Surrogate-model predictions

surrogate r2SCAN+rVV10 predicts that Pm-3m TmMg(100) on Pbcn Rh2O3(100) (remark: this method failed a lab check: work of separation) has a work of separation of 5.39 J/m².
surrogate r2SCAN+rVV10 gives Im-3m Na(100) on R-3m MoB2(01-12) a work of separation of 1.57 J/m².